# ML estimates for materials that may not exist

Nb3PV8 in #156 | ML-DFT (r2SCAN) | L* (CIELAB colour) 81.9
Ba3Cu2In9 in #71 | ML-DFT (r2SCAN) | L* (CIELAB colour) 82.6
Ba3FIn4Mg30 in #194 | ML-DFT (r2SCAN) | L* (CIELAB colour) 90.5
Ta3Nb2In in Cmmm | ML-DFT (r2SCAN) | L* (CIELAB colour) 79.2
Ba2Pd3Sb4Zn in #115 | ML-DFT (r2SCAN) | L* (CIELAB colour) 66.8
Al3Cr2CuNi10 in #139 | ML-DFT (r2SCAN) | L* (CIELAB colour) 83.2
La2NiTe in Cmcm | ML-r2SCAN+rVV10 | L* (CIELAB colour) 68.0
CrSbSe2 in #166 | ML-DFT (r2SCAN) | L* (CIELAB colour) 73.3
AsH2Np2 in #2 | ML-DFT (r2SCAN) | L* (CIELAB colour) 67.3
Ca3Mg3InGa2Pt6 in P-4m2 | ML-DFT (r2SCAN) | L* (CIELAB colour) 83.8
AlMg2Ni in #123 | ML-DFT (r2SCAN) | L* (CIELAB colour) 85.7
CoHfZn4 in #216 | ML-DFT (r2SCAN) | L* (CIELAB colour) 80.2